Machine-learning estimates (not simulated directly).

formula  space group  system  theory  remark  result
amorphous Ta19.8Ti7.5Si2.7O70  -  -  ML-r2SCAN+rVV10  a learned potential made the glass  ΔE_f -3.08 eV/atom
amorphous Ti0.6Bi0.4O1.8 on monolayer MoTe2  -  -  ML-r2SCAN with hybrid band edges  a learned potential made the glass; this method failed a lab check  CBM of Ti0.6Bi0.4O1.8 relative to MoTe2 0.40 eV
Nb2TiTe4 homobilayer  -  -  ML-r2SCAN+rVV10  this method failed a lab check  ideal work of separation 0.368 J/m^2
TaPd3 deposited on AlAs(110)  -  -  ML-r²SCAN  -  interfacial energy σ 0.64 J/m^2
Mn3B7O13Cl  F-43c  -  ML-r2SCAN+U  -  K_0 164 GPa
GaNbS5W  P6_3mc  -  ML-r2SCAN+rVV10  -  K_0 49.7 GPa
C10H10N4NiS4  P-1  -  ML-r2SCAN+rVV10  -  conduction-band effective mass 6.5 m0
Zr3In on Ge(001)  -  -  ML-r2SCAN with HSE06 band edges  this method failed a lab check  n-type Schottky barrier height 0.41 eV
AuPtTe  Pmn2_1  -  ML-r2SCAN+rVV10  -  ω_p 4.28 eV
CaSn2Te3  P-3m1  (10-10) slab, from the bulk band edges  ML-r2SCAN+rVV10  -  E_vac − E_VBM 4.08 eV
Sc2In2Ga3Cu4Ni3Sn  P-4m2  -  ML-r²SCAN  -  ω_p 4.88 eV
ScSn2 deposited on Si(110), with interfacial O  -  -  ML-r2SCAN with HSE06 band edges  this method failed a lab check  n-type Schottky barrier height 0.38 eV
Rb2Pa2PuTe6  C2/m  -  ML-r2SCAN+rVV10  -  estimated band-gap energy 0.00 eV
amorphous silicon-antimony-tellurium (30 at.% Si, 27 at.% Sb and 43 at.% Te)  -  -  ML-r2SCAN+D3  a learned potential made the glass  formation energy E_f 0.06 eV/atom
Ir7Si  R-3  -  ML-r²SCAN  -  formation energy from the elements -0.11 eV/atom
W solute in Ta at 700 K  -  -  ML-r²SCAN  -  grain-boundary segregation free energy ΔG_seg -0.13 eV